Neural-network predictions for known or invented materials.

Within ML-r²SCAN, the (0001) surface plane of MgZrO<sub>3</sub> (R-3) is found to have an IP of 6.1 eV. The (121) surface plane of LaMoO<sub>3</sub> (Pnma) was studied in ML-r²SCAN, where its IP equals 3.9 eV. The (001) surface plane of CuCdAlS<sub>3</sub> (C222<sub>1</sub>) was studied in ML-r²SCAN, where its IP equals 5.3 eV. Within ML-r2SCAN+U, the (010) surface of LiNi3GaO5 (Cm) is found to have an IP of 5.2 eV. The (30-1) surface of Be2Mg2TeS3 (C2) was studied in ML-r2SCAN+rVV10, where its IP equals 6.2 eV. The (10-14) surface plane of CrAlO<sub>3</sub> (R-3c) was studied in ML-r²SCAN, where its IP equals 5.9 eV. Within ML-r²SCAN, the (001) surface plane of LiAl<sub>3</sub>In<sub>2</sub>Se<sub>2</sub> (P-4m2) is found to have an IP of 3.9 eV. The (010) surface plane of Ba<sub>2</sub>CuUO<sub>6</sub> (P2<sub>1</sub>/c) was studied in ML-r2SCAN+U, where its IP equals 5.5 eV. The (110) surface plane of fluorite-type RaF<sub>2</sub> was studied in ML-r2SCAN+U+rVV10, where its IP equals 6.8 eV. Within ML-r²SCAN, the (101) surface plane of CuAl<sub>3</sub>SbN<sub>5</sub> (P2<sub>1</sub>) is found to have an IP of 4.6 eV. The (110) surface plane of BiGeS<sub>4</sub> (P2<sub>1</sub>2<sub>1</sub>2) was studied in ML-r2SCAN+rVV10, where its IP equals 5.8 eV. The (0001) surface of Ce2CaO4 (P-3m1) was studied in ML-r²SCAN, where its IP equals 2.8 eV.